The following values are all machine-learning estimates of the named functional's results, rather than calculations or measurements. Some random noise has been added.

For the Li_i defect at the Si(110) face beneath a layer of Hf2Au (remark: an idealized interface), the estimated r2SCAN interfacial segregation energy is -1.16 eV.
Estimated pair binding energy for neutral defects (positive means attraction) for a defect pair of Ru at the La position and a Co interstitial in rhombohedral LaAlO3 (estimated HSE06): 2.2 eV.
The short answer is that the estimated r2SCAN relaxed work of separation (cost per unit area of detaching the film, with the impurity on the more favourable face) for the Ta(110)/C-terminated Ti3AlC(111) (antiperovskite type) interface after the addition of H at an areal density of 3.9 nm^-2 (remark: not checked against measurements) is about 4.6 J/m².
This section concerns one Co atom in an interstitial position at the junction of Hf4CuSi4 and Si(001) (remark: an idealized interface), whose dopant segregation energy (positive if the dopant prefers the semiconductor interior to every interface site) in estimated r2SCAN is -2.5 eV.
Here the best-site segregation energy (interface minus semiconductor interior) for HfGe on SiGe(001) with one O atom in an interstitial position at the interface (remark: an idealized interface) is given by estimated r2SCAN as -1.43 eV.
For an extra Pt atom between lattice sites trapped by the vacancy-dopant cluster Mg2V in Si-I, the interstitial binding energy (relative to the existing neutral cluster and a distant neutral interstitial, positive if bound) expected from estimated HSE06 is about 2.5 eV.
The estimated HSE06 functional places the binding energy E_b (> 0 is attractive) for neutral pair from neutral constituents for the (Y_Si–W_i) defect complex in diamond cubic Si (No. 227) at about 2.2 eV.
Within estimated r2SCAN+rVV10, the work of adhesion (energy per area to part the interface into relaxed surfaces, leaving the impurity where the energy is lower) for the CuAu(101)-on-YB6(111) (calcium hexaboride type) interface carrying Cl impurities at 3.5e14 cm⁻² (remark: this method has passed no lab check, and failed one on pairs that react) comes to 0.3 J/m².
In the estimated HSE06 description of the Co-Pd pair (Co_Ge–Pd_Ge) in diamond-cubic germanium, the Eb (positive = bound) for neutral pair from neutral constituents is 0.47 eV.
For Y2SiO5(-111) (X2 oxyorthosilicate type) coated with Pd(001), with a sheet density of 1.1e15 Zr atoms per cm² at the boundary (remark: not checked against measurements), the relaxed work of separation expected from estimated r2SCAN is 1.5 J/m².
The estimated HSE06 number for the E_b for neutral defects (> 0 is attractive) of a vacancy of O next to interstitial Au in ceria (CeO2) (Fm-3m) is 3.94 eV.
What does estimated HSE06 give for the association energy (neutral pair from neutral constituents, energy released on pairing) of the Zn–Mo complex (Zn_{i}–Mo_{Zn}) in cubic zinc sulfide? 1.7 eV.
Checked the estimated r2SCAN segregation energy (energy change on moving the dopant from inside the semiconductor to its most stable interface site) for Al substituting for Si at the Si(001) face beneath a layer of Ca (remark: an idealized interface) and got -0.8 eV.
For Co_Si–Al_Si in silicon-I, estimated HSE06 gives the binding energy of the complex (neutral defects, > 0 is attractive) as 0.41 eV.
The segregation energy (best interface site versus semiconductor bulk, negative values favour pile-up) obtained with estimated r2SCAN for an interstitial Hf atom at the plane of contact between TiIr and Si(110) (remark: an idealized interface) is -2.4 eV.
The short answer is that the estimated HSE06 binding energy (positive if they attract) (between neutral defects) for interstitial Cl next to interstitial Mo in diamond cubic Si (Fd-3m) is about 0.30 eV.
Within the estimated r2SCAN approximation, the relaxed work of separation (impurity left on the energetically preferred surface) for an interface holding 8.3 atoms of H per square nanometre between Co(0001) and Y2SiO5(001) (X2 oxyorthosilicate type) (remark: not checked against measurements) takes the value about 0.7 J/m².
